Machine-learning estimates for known or invented materials.

At the ML-HSE06 level, non-crystalline Al-Mg-Si-Sc-O (cation ratio Al:Mg:Si:Sc = 57:22:13:8) (remark: a learned potential made the glass) shows an estimated Eg (with band tails) of 5.24 eV.